A machine-learned model estimated all of the following values to approximate the stated functional; they are not calculations or measurements. Some random noise has been added.

Estimated E_bind (positive = bound) for neutral pair from neutral constituents for the Sc-As pair (Sc_Ce–As_O) in fluorite CeO2 (ML-predicted HSE06): 2.72 eV.
In the ML-predicted HSE06 description of a hydrogen–iron defect pair (H_S–Fe_Zn) in zinc blende ZnS (F-43m, cubic), the E_bind (neutral pair from neutral constituents, isolated defects minus complex) is 2.5 eV.
With exchange and correlation described by ML-predicted HSE06, the binding energy of the complex for neutral pair from neutral constituents (energy released on pairing) for a defect pair of a C substitutional on N and a Li substitutional on Ga in wurtzite gallium(III) nitride (P6₃mc) is 0.81 eV.
With ML-predicted HSE06, the Eb for neutral defects (> 0 is attractive) for the Si-Sc pair (Si_O–Sc_i) in theta-Al2O3 is 3.13 eV.
If you need the E<sub>bind</sub> for neutral pair from neutral constituents (isolated defects minus complex) for the complex formed by a hafnium-on-zirconium substitution and a niobium-on-zirconium substitution in monoclinic zirconium oxide (P2<sub>1</sub>/c, monoclinic), ML-predicted HSE06 gives 0.97 eV.
If ML-predicted HSE06 is used for a nearest-neighbor In<sub>Si</sub>–Te<sub>N</sub> pair in beta-Si<sub>3</sub>N<sub>4</sub>, the resulting binding energy (positive if they attract) (between neutral defects) is 4.91 eV.
The ML-predicted HSE06 binding energy (positive if they attract) (between neutral defects) for As on Al's site next to interstitial Cr in theta-Al2O3 (C2/m) is 2.8 eV.
Note on Ta on N's site next to Y on N's site in Si2N2O (Cmc21): binding energy Eb (positive if bound) for neutral pair from neutral constituents with ML-predicted HSE06 is about 1.2 eV.
As for C on Y's site next to Pd on Y's site in cubic Y2O3 (Ia-3), the binding energy of the complex (positive if bound) for neutral defects with ML-predicted HSE06 comes out at about 2.3 eV.
The table lists the ML-predicted HSE06 binding energy (positive if they attract) (between neutral defects) for Mg on In's site next to interstitial Fe in zinc-blende InP (F-43m) as about 2.0 eV.
